None of the values below was calculated or measured; each is a machine-learned estimate of what the named method would yield. Some random noise has been added.

[surrogate r2SCAN] The relaxed work of separation (cost per unit area of detaching the film, with the impurity on the more favourable face) for the Au(111)/TiSi2(001) (C49 structure) stack with 13.5 atoms of S per square nanometre between the layers (remark: not checked against measurements) is about 0.4 J/m2.
The value we adopt for the surrogate r2SCAN+rVV10 impurity-modified work of separation of the Cu(001)/V2C(111) (ζ-Fe2N structure) stack with C at a dose of 1.0e15 cm^-2 between the layers (remark: this method has passed no lab check, and failed one on pairs that react) is 2.59 J/m².
[surrogate r2SCAN] The impurity-modified work of separation for ZrSi(111) (FeB structure) covered first with 11.0 atoms of O per square nanometre and then with CoAl(110) (remark: not checked against measurements) is 1.1 J/m².
In the case of a defect pair in SiGe, ordered as zinc blende (the real alloy is random) with the Na-on-Ge substitution next to H at a site normally held by Si, the neutral-pair binding energy (positive when the pair is more stable than its separate neutral parts) from surrogate HSE06 is about 2.7 eV.
In the case of Ni at an interstitial site held at the N2V cluster in Ge (remark: all defects neutral), the stepwise interstitial binding energy from surrogate HSE06 is 2.5 eV.
For the In(101)-on-fluorite-type CoSi2(110) interface carrying C at a coverage of 1.40 ML (remark: this method has passed no lab check, and failed one on pairs that react), the relaxed interfacial work of separation at the surrogate r2SCAN+rVV10 level of theory is about 1.4 J/m2.
When the nearest-neighbour configuration of the F_As substitutional defect and P at a site normally held by As in InGaAs2 is treated with surrogate HSE06, the binding energy (energy released when two neutral defects form a neutral pair) is 0.4 eV.
Using surrogate HSE06, we find that the neutral binding energy (referenced to the two isolated neutral defects, positive if pairing is favoured) for substitutional Te on the O site directly beside the Sb-on-O substitution in Y2O3 (Ia-3) is about 0.5 eV.
Within surrogate r2SCAN, the energy of segregation (dopant at the optimal interface site minus dopant in the semiconductor) for the Sc interstitial at the ZrGe/Ge(001) interface (remark: an idealized interface) comes to -2.2 eV.
Density functional theory with surrogate r2SCAN puts the relaxed work of adhesion for Cu3Au(111) bonded to rutile-type IrO2(110) with C impurities at 5.8e14 cm⁻² in between (remark: not checked against measurements) at 1.3 J/m2.
System: a single B interstitial sitting between the Ca5Ge3 (relaxed from COD 1525750) film and the SiGe(001) surface (remark: an idealized interface); functional: surrogate r2SCAN; segregation energy: about -3.5 eV.
